Estimates from a network trained on simulations for possibly hypothetical materials (not first-principles results)

ML-r2SCANh, of the electrons alone, at long wavelengths run on YAgSe2 (P-421m) finished: Δn = 0.12
ML-hybrid DFT (HSE06) run on monoclinic C₄H₆Fe₂O₆ (P2₁/c) finished: Δn = 0.16
ML-r2SCAN and r2SCAN+rVV10 run on triclinic Ba₉Te₄Se₂S₃ (P1̄) finished: Δn = 0.01
ML-r2SCAN and r2SCAN+rVV10 run on monoclinic PaSnI₆ (C2/m) finished: Δn = 0.17
ML-r2SCAN and PBEsol+U run on InGaSe3 (R3m) finished: Δn = 0.13
ML-hybrid DFT (HSE06) run on tetragonal BaNi₂O₄ (I4₁/amd) finished: Δn = 0.45
ML-r2SCAN and HSE06 run on orthorhombic Ag₂CuMgF₆ (Fdd2) finished: Δn = 0.03
ML-r2SCAN, of the electrons alone, at long wavelengths run on cubic Zr₃TeO₈ (P4̄3m) finished: Δn = 0.01